Machine-learning estimates for known or invented materials (not calculations)

ML-HSE06 predicts that F on O's site in Li4TaNb3O12 (R3) (remark: further charges may be stable) has a (+/0) level relative to the valence band maximum of 4.3 eV.